Estimated by a model fitted to DFT

compound & functional & remark & result \\
\hline
Pd (111)/orthorhombic perovskite-type LaScO3 (010) interface & surrogate r2SCAN+rVV10 & this method failed a lab check: a work of adhesion's change between two substrates & work of separation (WoS) 1.4 J/m2 \\
hexagonal YSi2 (11-20) covered by orthorhombic Ru2Si (010) & surrogate r2SCAN+rVV10 & - & work of interfacial separation 3.5 J/m2 \\
cubic KCl (100) covered by rhombohedral Ba2BiSbO6 (01-12) & surrogate r2SCAN+rVV10 & - & work of interfacial separation 0.4 J/m2 \\
Sb(0001) on Sn-ended Ti2SnC(0001) (211 MAX structure) & surrogate r2SCAN+rVV10 & this method has passed no lab check, and failed one on pairs that react & work of separation (WoS) 0.6 J/m2 \\
rhombohedral Al4C3 (0001) covered by hexagonal SrIn2P2 (0001) & surrogate r2SCAN+rVV10 & - & work of interfacial separation 0.8 J/m2 \\
cubic Rh (110) covered by monoclinic MoTe2 (001) & surrogate r2SCAN+rVV10 & - & work of interfacial separation 1.8 J/m2 \\
I41md NbP(001) on Fddd TiSi2(111) & surrogate r2SCAN+rVV10 & - & work of interfacial separation 3.6 J/m2 \\
cubic Rh (111) covered by hexagonal MoC (11-20) & surrogate r2SCAN+rVV10 & - & work of interfacial separation 4.7 J/m2 \\
Fm-3m NiSi2(111) on Fd-3m LaPt2(111) & surrogate r2SCAN+rVV10 & - & work of interfacial separation 2.8 J/m2 \\
monoclinic BaO2H2 (001) covered by rhombohedral Bi2Te3 (0001) & surrogate r2SCAN+rVV10 & - & work of interfacial separation 0.3 J/m2 \\
P63/m Si3N4(10-10) on R-3c NaNO3(10-14) & surrogate r2SCAN+rVV10 & - & work of interfacial separation 0.9 J/m2 \\
tetragonal Cu2CdGeTe4 (001) covered by cubic Cu3Au (100) & surrogate r2SCAN+rVV10 & this method failed a lab check: work of separation & work of interfacial separation 1.8 J/m2 \\
Zn (0001)/TiSi-terminated Mn5Si3-type Ti5Si3 (0001) interface & surrogate r2SCAN+rVV10 & this method has passed no lab check, and failed one on pairs that react & work of separation (WoS) 2.2 J/m2 \\
Fm-3m Cu(110) on Pm-3m K3AuO(110) & surrogate r2SCAN+rVV10 & this method failed a lab check: work of separation & work of interfacial separation 1.2 J/m2 \\
cubic SnTe (100) covered by cubic YRh2 (111) & surrogate r2SCAN+rVV10 & this method failed a lab check: work of separation & work of interfacial separation 2.7 J/m2 \\
rhombohedral NaN3 (11-20) covered by hexagonal Re (0001) & surrogate r2SCAN+rVV10 & this method failed a lab check: work of separation & work of interfacial separation 0.7 J/m2 \\